| formula | functional | remark | electron barrier [eV] |
|---|---|---|---|
| Fm-3m Pt(111) on Fm-3m CaTe(100) | ML-r2SCAN+rVV10 with HSE06 band edges | this method failed a lab check | 0.94 |
| CoB(210) contact to CdSnP2(101), fit 3 | ML-r2SCAN+rVV10 with HSE06 band edges | this method failed a lab check | 0.54 |
| NbGa3(001) contact to CaIn2P2(10-10) | ML-r2SCAN+rVV10 with HSE06 band edges | this method failed a lab check | 1.40 |
| ZrMo2(111) contact to PbZrO3(011) | ML-r2SCAN+rVV10 with HSE06 band edges | this method failed a lab check | 0.76 |
| Ru(0001) contact to ilmenite-type CaSnO3(01-12), fit 2 | ML-r2SCAN+rVV10 with HSE06 band edges | this method failed a lab check | 1.30 |
| Au(111) contact to HgCdO2(100), fit 2 | ML-r2SCAN+rVV10 with HSE06 band edges | this method failed a lab check | 0.32 |
| Ag(111) contact to Ca2Sn(100) | ML-r2SCAN+rVV10 with HSE06 band edges | this method failed a lab check | 0.31 |
| Mo2GaC(10-10) contact to Ag2GeS3(110) | ML-r2SCAN+rVV10 with HSE06 band edges | this method failed a lab check | 0.49 |
| SmRh(100) contact to As2Se3(010), fit 2 | ML-r2SCAN+rVV10 with HSE06 band edges | this method failed a lab check; 4f levels left out | 1.05 |
| In(001) contact to MgSe2(110), fit 2 | ML-r2SCAN+rVV10 with HSE06 band edges | this method failed a lab check | 1.25 |
| Cr3C2(001) contact to CdUO4(010) | ML-r2SCAN+rVV10 with HSE06 band edges | this method failed a lab check | 0.66 |
| IrGe(101) contact to BaSb2O6(10-11) | ML-r2SCAN+rVV10 with HSE06 band edges | this method failed a lab check | 1.11 |
| hexagonal C(0001) contact to TiNiSn(110) | ML-r2SCAN+rVV10 with HSE06 band edges | this method failed a lab check | 0.12 |
| Cu(111) contact to Li2O(111) | ML-r2SCAN+rVV10 with HSE06 band edges | this method failed a lab check | 4.90 |
| PtSe2(0001) contact to LiO(0001) | ML-r2SCAN+rVV10 with HSE06 band edges | this method failed a lab check | 3.31 |
| I4/m Nb5Te4(100) on R-3m NaInS2(10-14) | ML-r2SCAN+rVV10 with HSE06 band edges | this method failed a lab check | 0.85 |
| Fm-3m Cu(110) on Fm-3m BaF2(110) | ML-r2SCAN+rVV10 with HSE06 band edges | this method failed a lab check | 2.87 |
| LiZn(100) contact to ZnV2O6(201) | ML-r2SCAN+rVV10 with HSE06 band edges | this method failed a lab check | 0.47 |
| PdTe(10-10) contact to BAs(110) | ML-r2SCAN+rVV10 with HSE06 band edges | this method failed a lab check | 1.42 |
| Cr2AlC(0001) contact to SrZn2P2(0001), fit 2 | ML-r2SCAN+rVV10 with HSE06 band edges | this method failed a lab check | 0.40 |
| LaRh2(111) contact to Sr3SiO(010) | ML-r2SCAN+rVV10 with HSE06 band edges | this method failed a lab check | 0.67 |
| Bi2Ru2O7(100) contact to Ba3As14(010) | ML-r2SCAN+rVV10 with HSE06 band edges | this method failed a lab check | 0.94 |
| Cmcm TiSi2(010) on P63/mmc LaSeF(10-10) | ML-r2SCAN+rVV10 with HSE06 band edges | this method failed a lab check | 0.30 |
| Im-3m Na(100) on P42/mnm MgF2(100) | ML-r2SCAN+rVV10 with HSE06 band edges | this method failed a lab check | 1.21 |
| Pm-3m Cu3Au(111) on Fm-3m SrS(100) | ML-r2SCAN+rVV10 with HSE06 band edges | this method failed a lab check | 1.06 |
| Zr2Se(100) contact to GaSb(110) | ML-r2SCAN+rVV10 with HSE06 band edges | this method failed a lab check | 0.44 |
| Pt2B(0001) contact to AlN(0001)A, fit 3 | ML-r2SCAN+rVV10 with HSE06 band edges | this method failed a lab check | 3.25 |
| P4/nmm TaMoN(001) on I41/a HfGeO4(001) | ML-r2SCAN+rVV10 with HSE06 band edges | this method failed a lab check | 1.33 |
| Pnnm CrB4(101) on R-3m Bi2Te3(0001) | ML-r2SCAN+rVV10 with HSE06 band edges | this method failed a lab check | -0.67 |
| Zr(10-10) contact to Ba3SiO5(001) | ML-r2SCAN+rVV10 with HSE06 band edges | this method failed a lab check | 1.96 |
| Fe3Al(100) contact to LaOBr(001) | ML-r2SCAN+rVV10 with HSE06 band edges | this method failed a lab check | 1.03 |
| TiN(100) contact to La2O2Te(102) | ML-r2SCAN+rVV10 with HSE06 band edges | this method failed a lab check | 1.11 |